Source of all values: a machine-learned model estimating the named method's output, not calculations or measurements. Some random noise has been added.

Within the estimated HSE06 approximation, the pair binding strength (energy by which the neutral pair lies below its separate neutral constituents) for Te on the P sublattice immediately neighbouring one Nb atom in an interstitial position in InP (F-43m) takes the value -0.35 eV.
When a single In atom replacing Si sitting between the Hf3Si2 film and the Si(111) surface (remark: an idealized interface) is treated with estimated r2SCAN, the interface segregation energy is -0.9 eV.
Estimated segregation energy per dopant atom for one Zn atom in place of a host Ge atom in the interfacial region of WSi2 (MoSi2 type)/Ge(110) (remark: an idealized interface) (estimated r2SCAN): -1.20 eV.
Property: defect-pair binding energy; system: a single Co interstitial and N at a site normally held by Ge in adjacent positions in the SiGe lattice (remark: all defects neutral); estimated HSE06 value: 1.9 eV.
We report the estimated r2SCAN work of separation (relaxed separated slabs minus the joined interface, per unit area, with the impurity on its preferred side) for Rh(111) on MgO(110) (rock salt structure) with 2.4 atoms of H per square nanometre trapped beneath the film (remark: not checked against measurements) as 1.6 J/m2.
For the nearest-neighbour pair of an extra B atom between lattice sites and O on the N sublattice in bulk hexagonal BN, estimated HSE06 gives the complex binding energy (sum of the two neutral formation energies minus that of the neutral pair) as 2.9 eV.
As for an interstitial Li atom at the plane of contact between TaC (rock salt) and Si(110) (remark: an idealized interface), the interfacial dopant segregation energy with estimated r2SCAN comes out at about -1.42 eV.
The entry for SiGe, ordered as zinc blende (the real alloy is random) with the Sr_Si substitutional defect sitting right next to the Sr_Si substitutional defect records the estimated HSE06 binding energy (energy released when two neutral defects form a neutral pair) as 1.3 eV.
Turning to an extra Pt atom between lattice sites at the plane of contact between La and Ge(110) (remark: an idealized interface), the estimated r2SCAN solute segregation energy (energy with the dopant at its preferred interface site less that with it in the semiconductor) amounts to about -3.33 eV.
With exchange and correlation described by estimated r2SCAN, the work of separation for the interface between Cu(111) and YB6(111) (calcium hexaboride structure) containing F at 8.1 atoms per nm² (remark: not checked against measurements) is about 0.4 J/m².
We report the estimated HSE06 binding energy (cost of moving the two defects far apart, all species neutral) for one Cl atom in place of a host Ge atom and F at an interstitial site on neighbouring sites in germanium as 1.95 eV.
The estimated HSE06 value of the trapping energy (energy released when the neutral cluster binds one more neutral interstitial) for an interstitial Ni atom held at the dopant-decorated vacancy Mg2V in silicon is 2.05 eV.
In estimated r2SCAN, the segregation energy (final minus initial energy as the dopant leaves the semiconductor interior for the best interface site) associated with a substitutional S atom placed at the NiSb (NiAs type)-on-Si(001) interface (remark: an idealized interface) is -1.8 eV.
Within the estimated HSE06 approximation, the defect binding energy (pair and separate parts all uncharged, positive means bound) for the first-neighbour pair formed by a single H atom replacing Si and the Fe interstitial in silicon takes the value about 2.5 eV.
Going by estimated HSE06, the neutral-pair binding energy for As occupying one Zr site directly beside vanadium at an interstitial site in ZrO2 should be 2.85 eV.
The estimated r2SCAN data give the best-site segregation energy (interface minus semiconductor interior) for interstitial Pt sitting between the In film and the Si(110) surface (remark: an idealized interface) as -2.9 eV.
